crystal, theory, remark, estimated Tauc gap [eV]
Hf–Te glass (27 at.% Hf and 73 at.% Te), ML-r²SCAN with HSE06's shift, a learned potential made the glass; this method failed a lab check, 1.20
amorphous Ge29As30Se38P3, ML-r²SCAN with HSE06's shift, a learned potential made the glass; this method failed a lab check, 1.05
Ba–Te glass (8 at.% Ba and 92 at.% Te), ML-r²SCAN with HSE06's shift, a learned potential made the glass; this method failed a lab check, 0.60
"silicon magnesium zirconium oxide glass (Mg/(Si+Mg+Zr) = 0.11, Zr/(Si+Mg+Zr) = 0.09)", ML-r²SCAN with HSE06's shift, a learned potential made the glass; this method failed a lab check, 5.96